Calculated results with some random noise added

{"formula": "monoclinic HfO2", "case": "In_Hf-F_i pair", "xc": "approximate HSE06", "remark": "In_Hf–F_i(0) can rearrange into a lower defect; the host may rearrange around In_Hf–F_i(0); In_Hf–F_i can rearrange into a lower defect; the host may rearrange around F_i(0); F_i can rearrange into a lower defect", "binding energy (positive if they attract) (between neutral defects) [eV]": 1.41}
{"formula": "Hf0.5Zr0.5O2 in hafnia's polar orthorhombic form, with Hf and Zr in alternate (001) planes", "case": "C_O-Sr_Hf complex", "xc": "approximate HSE06", "remark": "the host may rearrange around C_O–Sr_Hf(+2)", "+2/0 level relative to the VBM [eV]": 2.52}